Machine-learning estimates for real and hypothetical materials:

ML-DFT-r2SCAN run on CoPdSb4 (P2/m), neutral Sb vacancy, Sb-rich finished: formation energy = 1.8 eV
ML-r2SCAN+rVV10 run on BaLa2Cu2 (Cmc2_1) finished: estimated band gap = 0.0 eV
ML-DFT-r2SCAN run on crystalline Cr3Hf on amorphous Al2O3 (remark: a learned potential made the glass; this method failed a lab check) finished: effective work function = 3.6 eV
ML-r2SCAN+rVV10 run on a-(Al2O3)0.602(B2O3)0.34(ZrO2)0.058 (remark: a learned potential made the glass) finished: Young's modulus = 116 GPa
ML-DFT-r2SCAN run on ScHfZrRh (P4mm) finished: bulk modulus = 109 GPa
ML-DFT-r2SCAN run on K2LaF5 (Pnma) (remark: without LO-TO splitting) finished: highest zone-center phonon frequency = 410 cm-1
ML-r2SCAN+rVV10 run on S12H8Br2ScO4 (Pnnm) finished: hole mass = 8 m_e
ML-r2SCAN+rVV10 run on BaS(100) covered by SrGa4O7(001), coincidence cell 2 (remark: this method failed a lab check) finished: work of separation = 1.0 J/m²
ML-HSE06+SOC run on CdS0.625Te0.375/Zn0.0625Cd0.9375Se on Cd0.6875Mg0.3125Se(001) (remark: this method failed a lab check) finished: hole barrier from the first layer into the second = 0.3 eV
ML-DFT-r2SCAN run on Zr6CoNi (I4/mmm) finished: shear modulus = 47 GPa
ML-DD-RSH-CAM with spin-orbit coupling run on B6Al (R-3m) finished: estimated band gap = 1.4 eV
ML-r2SCAN with HSE06 band edges run on Sr2Ti3O8 (P-1), In-for-Ti substitution, in the growth that favours it most (remark: further charges may be stable) finished: formation energy with Fermi level in mid gap = 0.7 eV
ML-DFT-r2SCAN run on Al15BC8S8 (C2) finished: hole mass = 1.4 m_e
ML-r2SCAN with HSE06's shift run on amorphous Ti72Y28 oxide (remark: a learned potential made the glass; this method failed a lab check) finished: estimated Tauc gap = 4.2 eV
ML-r2SCAN+rVV10 with HSE06 band edges run on CuZn(110) on K-terminated cubic perovskite-structured KMgF3(001) finished: electron barrier = 5.4 eV
ML-DFT-r2SCAN run on Pt (Fm-3m), single iron impurity atom finished: heat of solution from its element = -1.4 eV